# Approximate values from a learned model for possibly hypothetical materials (not simulated directly)

Calculations on the (101) Cs2AgYBr6 surface in I4/m with ML-DFT-r2SCAN yield an ionization potential of 6.15 eV. With ML-r²SCAN+rVV10, we obtain for the (100) (PO2)NbF6 surface in Cmmm an ionization potential of 9.72 eV. With ML-DFT-r2SCAN, we obtain for the (11-1) TiO2 surface in P2_1/c an ionization potential of 7.44 eV. With ML-DFT-r2SCAN, we obtain for the (010) HgBe2Se3 surface in Imm2 an ionization potential of 5.96 eV.